Surrogate-model predictions

- Im-3m Fe(110) on Cmc21 WP2(021): ML-r2SCAN+rVV10 ideal work of separation (W_sep) 3.57 J/m²
- MAX-phase V2GaC(0001)/cubic PrB6(111) interface: ML-r2SCAN+rVV10 ideal work of separation (W_sep) 4.02 J/m²
- L12 VRh3(100)/tetragonal Zr3Te(100) interface: ML-r2SCAN+rVV10 ideal work of separation (W_sep) 3.72 J/m²
- orthorhombic NiGe(001)/cubic pyrochlore Ca2Ta2O7(100) interface: ML-r2SCAN+rVV10 (remark: this method failed a lab check: work of separation) ideal work of separation (W_sep) 0.79 J/m²
- C49 HfGe2(010)/monoclinic In6S7(001) interface: ML-r2SCAN+rVV10 (remark: this method failed a lab check: work of separation) ideal work of separation (W_sep) 1.42 J/m²
- P-3m1 HfSe2(0001) on P63/mmc Al5C3N(0001): ML-r2SCAN+rVV10 ideal work of separation (W_sep) 0.37 J/m²
- Au(111)/NiSi2(111) (fluorite structure) stack: ML-r2SCAN+rVV10 (remark: this method has passed no lab check, and failed one on pairs that react) separation work 2.3 J/m²
- P-3m1 HfSe2(0001) on R-3c AlF3(10-11): ML-r2SCAN+rVV10 ideal work of separation (W_sep) 0.15 J/m²